# A fitted model's guesses for known or invented materials

[ML-r2SCAN meta-GGA] Sr2NbO3N in Cmc21: density of states effective mass of holes = 3.62 mₑ
[ML-r²SCAN+U] Sr3CaV4Ni8F32 in P-1: density of states effective mass of holes = 19.0 mₑ
[ML-r²SCAN+rVV10] Se9H10ClSrO5S in P-1: density of states effective mass of holes = 4.4 mₑ
[ML-r2SCAN meta-GGA] Na2Sn(NH2)6 in R-3: density of states effective mass of holes = 10.4 mₑ
[ML-r2SCAN meta-GGA] NaGdSeS in R3m: density of states effective mass of holes = 2.09 mₑ
[ML-r2SCAN meta-GGA] K2HAsO4 in Pmn21: density of states effective mass of holes = 14.9 mₑ
[ML-r²SCAN+U+rVV10] MgEuBr4 in C2/m: density of states effective mass of holes = 21.5 mₑ
[ML-r²SCAN+rVV10] B16H14N2O in P21/m: density of states effective mass of holes = 8.2 mₑ